Properties predicted by machine learning for possibly hypothetical materials (not first-principles results)

[ML-r2SCAN] hexagonal Y₃Sc₃B₂Te₁₂ (P6₃/mmc): effective mass of electrons = 0.7 m0
[ML-r2SCAN+U] Mg2ZnNi2(PO4)4 (P1): effective mass of electrons = 10 m0
[ML-r2SCAN] monoclinic HfZrI₈ (P2/c): effective mass of electrons = 2.5 m0
[ML-r2SCAN+rVV10] monoclinic BaAuBr₂ (C2/m): effective mass of electrons = 0.6 m0
[ML-r2SCAN+rVV10] orthorhombic BaCeCuTe₃ (Cmcm): effective mass of electrons = 0.8 m0
[ML-r2SCAN+rVV10] monoclinic B₁₄H₁₄CdN₄S₂ (P2₁/c): effective mass of electrons = 3 m0
[ML-r2SCAN+U] orthorhombic TaV₃O₈ (Pnma): effective mass of electrons = 4 m0
[ML-r2SCAN+rVV10] tetragonal Ag₁₃BiTe₃S₅ (I4₁md): effective mass of electrons = 0.25 m0
[ML-r2SCAN] SiNF (P21/c): effective mass of electrons = 0.5 m0
[ML-r2SCAN+U] cubic Na₂FePuO₆ (Fm3̄m): effective mass of electrons = 3 m0
[ML-r2SCAN+rVV10] hexagonal K₈Sb₂Se (P6₃/mcm): effective mass of electrons = 0.19 m0
[ML-r2SCAN+U] orthorhombic CaCoSnO₄ (Imma): effective mass of electrons = 0.4 m0
[ML-r2SCAN] tetragonal Na₂Li₂SeS (P4mm): effective mass of electrons = 0.3 m0
[ML-r2SCAN+U] Cs4AgCu(HF2)F7 (Pmmm): effective mass of electrons = 6 m0
[ML-r2SCAN] KFe2Cu2F7 (P21): effective mass of electrons = 0.9 m0
[ML-r2SCAN+rVV10] triclinic CdNb₂H₄F₁₆ (P1̄): effective mass of electrons = 31 m0
[ML-r2SCAN] CuH16C4N14O9 (P21): effective mass of electrons = 31 m0
[ML-r2SCAN+rVV10] orthorhombic PuAlCoGeSe₆ (P222): effective mass of electrons = 8 m0
[ML-r2SCAN+rVV10] Ba2Ga4SnTe8S2 (I4/m): effective mass of electrons = 0.4 m0
[ML-r2SCAN] tetragonal AgMg₂InTe₄ (I4̄2m): effective mass of electrons = 0.18 m0
[ML-r2SCAN+rVV10] LaBiSbI3 (P3): effective mass of electrons = 0.5 m0
[ML-r2SCAN] monoclinic Ca₂PtTiO₆ (P2₁/c): effective mass of electrons = 0.6 m0
[ML-r2SCAN+U] orthorhombic Ca₂PtO₄ (Pbam): effective mass of electrons = 1.3 m0
[ML-r2SCAN+rVV10] monoclinic Mo₇H₁₆F₂O₄ (P2₁): effective mass of electrons = 9 m0
[ML-r2SCAN+rVV10] Ba3TeS2 (R-3): effective mass of electrons = 0.5 m0
[ML-r2SCAN+U] tetragonal Zn(NO₃)₂ (I4̄2d): effective mass of electrons = 5 m0
[ML-r2SCAN+rVV10] monoclinic KRbSnTe₃ (C2/m): effective mass of electrons = 0.6 m0
[ML-r2SCAN] orthorhombic KAl(BH₄)₄ (Fddd): effective mass of electrons = 1.1 m0
[ML-r2SCAN+rVV10] tetragonal CsMgAs (P4/nmm): effective mass of electrons = 0.3 m0
[ML-r2SCAN] monoclinic InAlSnO₄ (C2/m): effective mass of electrons = 0.7 m0
[ML-r2SCAN] rhombohedral LiVO₃ (R3̄c): effective mass of electrons = 1.4 m0
[ML-r2SCAN+rVV10] Na2Al2Sb3 (P21/c): effective mass of electrons = 0.5 m0